{"compound": "CaMoB3", "space_group": "P21/m", "system": "neutral Ca vacancy, Ca-rich", "method": "ML-r²SCAN", "defect formation enthalpy ΔHf [eV]": 2.57}
{"compound": "ZnRhHf4", "space_group": "P4/mmm", "system": "point defect V(Zn)[0], Zn-rich", "method": "ML-DFT-LDA", "defect formation enthalpy ΔHf [eV]": 1.94}
{"compound": "LiF (100) (Fm-3m)/ZnSiAs2 (101) (I-42d)", "method": "ML-r2SCAN+rVV10 with HSE06 band edges", "ΔEv (LiF relative to ZnSiAs2) [eV]": -4.99}
{"compound": "CsP", "space_group": "P212121", "method": "ML-r2SCAN+rVV10", "estimated bandgap energy [eV]": 1.02}